Estimates, from a fitted model

For each compound: ML-estimated highest zone-center phonon frequency [wavenumbers]; ML-estimated bulk modulus [GPa]; ML-estimated Debye temperature [kelvins]; ML-estimated polycrystalline shear modulus [GPa]; ML-estimated enthalpy of formation [eV/atom]
Ba4O3, 308, 37, 174, 11.2, -2.4
Y3NO7, 1228, 130, 475, 57, -3.0
AgSe2Cl, 262, 25, 152, 8.7, -0.27
Ba3P2ZnO9, 1050, 90, 362, 39.7, -3.1
V2P0.3CS0.7, 647, 200, 600, 113, -0.77
orthorhombic Cd(BrO3)2 (P2_12_12_1), 847, 24, 225, 14.2, -0.33
NaCr(MnO3)2, 761, 72, 453, 42.1, -2.1
Co2.84S3.76O0.24, 426, 110, 426, 55, -0.55
LiP2O5, 1297, 42, 436, 24.5, -2.4
tetragonal CNdO2Pt2 (I4/mmm), 1341, 150, 273, 51, -1.5
Rb2Si4O9 (P-1), 1179, 48, 415, 29.4, -3.0
Y6RuSb2, 187, 64, 246, 34.0, -0.76
BaS2O6F2, 1247, 31, 274, 14.7, -2.2
Sr4NdSbO8, 684, 110, 408, 57, -3.0
AuZrN, 582, 150, 296, 66, -1.1
Ca2ZnWO6, 833, 150, 436, 66, -2.7